These calculated values have been blurred a little, so none is exact.

Approximate HSE06 transition level below conduction band (+1/0) for the Hf-N pair (Hf$_{\mathrm{In}}$–N$_{\mathrm{O}}$) in bixbyite indium oxide: 1.03 eV.
Q: What is the approximate dielectric-dependent hybrid+SOC electron barrier from the first layer into the second for the SrHf$_{0.25}$Ti$_{0.75}$O$_3$/BiScO$_3$ heterojunction, (001) orientation, at the in-plane lattice constant of BiScO$_3$ (remark: this method failed a lab check: barrier for electrons)? A: about 0.82 eV.
Method: approximate r2SCAN; property: upper bound on the migration barrier (in all three dimensions); structure: diffusion of interstitial Cr in rutile tin dioxide (3+ charge state, unpaired electrons: 3) (remark: By the program's test, r2SCAN's top is a crossing of two electronic states, and not a smooth saddle); value: about 2.4 eV.
This section concerns the In$_{0.5625}$Al$_{0.4375}$As$_{0.375}$P$_{0.625}$/In$_{0.5625}$Ga$_{0.4375}$As$_{0.3125}$P$_{0.6875}$ heterojunction, (001) orientation, at the in-plane lattice constant of GaAs, whose electron barrier from the first layer into the second in approximate HSE06+SOC is about -0.2 eV.
System: Zn in place of Al or Ga at the interface of AlN on GaN(0001) (2.85×10¹⁴ per cm²); functional: approximate r2SCAN; energy relative to the main interface site (in place of Ga, in the first atomic layer of GaN): 0.0 eV.
The approximate HSE06 result for the migration barrier (in all three dimensions) of diffusion of interstitial Cu in fluorite-type calcium fluoride (2+ charge state, unpaired electrons: 1) is about 1.74 eV.
According to approximate r2SCAN, the lowest energy found relative to the nearest pair (charge +1, 4.87 Å apart) for F on O's site next to Ti on Hf's site in monoclinic HfO2 (P21/c) equals 0.2 eV.
At the approximate r2SCAN+rVV10 level, the unrelaxed work of separation for Sc (10-10)/ML MoTe$_2$ is about 1.77 J/m².
